Machine-learning estimates, not calculations

## tetragonal NbP(001) grown on cubic CsH(100)
surrogate r2SCAN+rVV10 results
remark: this method failed a lab check: work of separation
separation work: 1.1 J/m^2